Q: What does an ML model of a learned potential give for a-Ge24Si9Se67?
A: The density is 3.67 g/cm³.

Task: estimate the ML model of a learned potential result for amorphous H60Si34Y6 oxide.
Answer: density 2.80 g/cm³

Q: What does an ML model of a learned potential give for a-As29Si15Ge2S54?
A: The density is 2.50 g/cm³.

Q: What does an ML model of a learned potential give for amorphous 67.5SiO2–21.9Al2O3–10.6La2O3 (mol%)?
A: The density is 3.12 g/cm³.

Q: What does an ML model of a learned potential give for a-Ge18Se16Si66?
A: The density is 3.78 g/cm³.

Task: estimate the ML model of a learned potential result for amorphous Ge29Si10As11Te39Se11.
Answer: density 4.80 g/cm³

Q: What does an ML model of a learned potential give for a-Si0.53Mg0.35Sc0.12O1.041N0.366?
A: The density is 2.86 g/cm³.

Q: What does an ML model of a learned potential give for amorphous La39Al36Si25 oxide?
A: The density is 4.30 g/cm³.

Task: estimate the ML model of a learned potential result for a-Ge21Sb11S68.
Answer: density 2.84 g/cm³

Task: estimate the ML model of a learned potential result for a-Ga6Ge5Sb7Se82.
Answer: density 4.38 g/cm³

Task: estimate the ML model of a learned potential result for amorphous As34Sb24Se42.
Answer: density 4.88 g/cm³

Task: estimate the ML model of a learned potential result for a-Ge52Te48.
Answer: density 5.38 g/cm³

Task: estimate the ML model of a learned potential result for a-Si0.58Al0.42O1.608N0.121.
Answer: density 2.50 g/cm³

Task: estimate the ML model of a learned potential result for a-Si26Ga11Te52Se11.
Answer: density 4.27 g/cm³

Q: What does an ML model of a learned potential give for a-La0.59Si0.41O1.097N0.406?
A: The density is 5.15 g/cm³.

Task: estimate the ML model of a learned potential result for a-Ge15Sb12Te63S10.
Answer: density 5.32 g/cm³